ML-r²SCAN gives ordered In₁.₅Al₀.₅S₃ (No. 1) a heat of formation of -0.86 eV per atom.
ML-r²SCAN+rVV10 gives Co(0001) on WSi2(001) (molybdenum disilicide structure) (remark: this method failed a lab check) a work of interfacial separation per unit area of 4.14 J/m².
ML-r²SCAN gives the (010) YHf₃Ti₄C₃N₅ surface (No. 65) a specific surface energy of 1.35 J/m².
ML-r²SCAN+U predicts that Ni₂Ge₃O₈ (No. 6) has a hole effective mass m_p* of 6.1 m_0.